Approximate values: calculated results with some random noise added.

For a C_i-P_C pair in 4H-SiC, the Eb (Fermi energy at the conduction band edge, positive means attraction) at the approximate HSE06 hybrid DFT level of theory is 1.27 eV.
The approximate HSE06 hybrid DFT number for the Eb ((Be_Ga-Be_Ga)^2- from Be_Ga^- + Be_Ga^-, positive means attraction) of a Be_Ga-Be_Ga pair in zinc blende GaAs (F-43m) is about -0.02 eV.
Property: Eb ((Al_Hf-V_O)^+ from Al_Hf^- + V_O^2+, positive means attraction); system: a V_O-Al_Hf pair in monoclinic HfO2; approximate r2SCAN meta-GGA value: 1.30 eV.
The approximate HSE06 hybrid DFT Eb ((O_i-O_i)^2+ from O_i^0 + O_i^2+, positive means attraction) for an O_i-O_i pair in HfO2 (Pca21) (remark: the host may rearrange around O_i(+2)) is 0.23 eV.
The Eb ((F_O-H_i)^2- from F_O^- + H_i^-, positive means attraction) for a H_i-F_O pair in bromellite (BeO), according to approximate HSE06 hybrid DFT, is about 0.53 eV.
With the approximate r2SCAN meta-GGA functional, the Eb ((Al_Si-O_i)^0 from Al_Si^0 + O_i^0, positive means attraction) for an O_i-Al_Si pair in beta-Si3N4 (P63/m) works out to 0.3 eV.
Turning to a Si_Al-N_O pair in theta-Al2O3, the approximate r2SCAN meta-GGA Eb ((N_O-Si_Al)^2+ from N_O^+ + Si_Al^+, positive means attraction) amounts to -0.7 eV.
In the case of a H_i-V_Hf pair in ordered Hf0.5Zr0.5O2 (Pc, ordered alloy) (remark: v_Hf–H_i(-5) may not be converged; v_Hf can rearrange into a lower defect), the Eb ((V_Hf-H_i)^5- from V_Hf^4- + H_i^-, positive means attraction) from approximate PBE0 is about 0.12 eV.
For a Sb_Sn-Ga_Sn pair in rutile SnO2, approximate HSE06 hybrid DFT gives the Eb ((Ga_Sn-Sb_Sn)^0 from Ga_Sn^- + Sb_Sn^+, positive means attraction) as about 0.17 eV.
If approximate HSE06 hybrid DFT is used for a F_i-C_i pair in 4H-SiC (remark: the host may rearrange around C_i–F_i(+1)), the resulting Eb ((C_i-F_i)^+ from C_i^2+ + F_i^-, positive means attraction) is about 1.89 eV.
The approximate HSE06 hybrid DFT data give the Eb ((O_S-V_S)^0 from O_S^0 + V_S^0, positive means attraction) for a V_S-O_S pair in 2H-WS2 as 0.25 eV.
This section concerns C on O's site next to a vacancy of O in alpha-Al2O3 (R-3c) (remark: the host may rearrange around C_O–v_O(-2)), whose Eb ((C_O-V_O)^2- from C_O^2- + V_O^0, positive means attraction) in approximate r2SCAN meta-GGA is about 0.72 eV.
Question: For a W_Hf-C_O pair in ordered Hf0.5Zr0.5O2 (Pc, ordered alloy), what is the Eb ((C_O-W_Hf)^0 from C_O^2- + W_Hf^2+, positive means attraction) in approximate r2SCAN meta-GGA? Answer: about 2.54 eV.
At the approximate HSE06 hybrid DFT level, the Eb (Fermi energy at the conduction band edge, positive means attraction) for a Cl_C-Be_Si pair in 4H-SiC is about 2.00 eV.
For the Eb ((V_Ge-F_i)^3- from V_Ge^2- + F_i^-, positive means attraction) of a F_i-V_Ge pair in alpha-Ge, approximate HSE06 hybrid DFT yields about 0.82 eV.
